These calculated values have been blurred a little, so none is exact

Compound; Space group; System; Method; Remark; (−/2−) CTL above the VBM [eV]
monoclinic HfO2; P21/c; pair made of carbon incorporated on the oxygen sublattice and an oxygen monovacancy; approximate HSE06 hybrid DFT; -; 4.19
4H-SiC; P63mc; Be on Si's site next to interstitial O; approximate HSE06 hybrid DFT; Be_Si–O_i can rearrange into a lower defect; 2.23